crystal	symmetry	case	functional	remark	result
Cu2TiTe4	I41/amd	neutral Cu vacancy, Cu-rich	ML-r²SCAN	-	E_f 0.7 eV
GaAs0.3125P0.6875/Hg0.0625Mg0.9375S0.625Se0.375 interface (substrate: In0.0625Ga0.9375As(001))	-	-	ML-HSE06+SOC	this method failed a lab check	conduction band step from the first layer to the second layer 0.0 eV
KSe2(001) slab	I4/mcm, No. 140	-	ML-r²SCAN+rVV10	-	surface energy γ 0.3 J m-2
CdZnSe2	Pmmm	-	ML-HSE06	-	estimated Eg 1.4 eV
Ag2CdGeSe4	I-42m	Ge vacancy	ML-r²SCAN+rVV10 with HSE06 band edges	further charges may be stable	transition level ε(+/0) measured from the VBM 0.5 eV
cubic CuI (100)/KTbS2 (10-14) interface	-	-	ML-r²SCAN+rVV10 with HSE06 band edges	4f levels left out	valence band step from the substrate to the film 1.4 eV
Sr2AuGe(31-1) slab	P21/m, No. 11	-	ML-r²SCAN	-	electron work function 2.9 eV
ZnHfTaTe5	P21/m, No. 11	-	ML-r²SCAN+rVV10	-	estimated Eg 0.0 eV
FeSO3	R-3, No. 148	at T = 300 K	ML-r²SCAN+U	-	phonon thermal conductivity of the isotopically pure crystal 2.4 W/m-K
glassy Se-Ge-Bi-S (29 at.% Ge, 27 at.% Bi and 6 at.% S, balance Se)	-	-	ML-HSE06	a learned potential made the glass	estimated bandgap without tail states 1.6 eV
amorphous Ta oxynitride with 20% N	-	-	ML-r²SCAN+rVV10	a learned potential made the glass	E_form -2.7 eV per atom
Al	P63/mmc, No. 194	dilute limit of Mn doping	ML-r²SCAN	-	ΔH_sol (elemental solute reference) -0.5 eV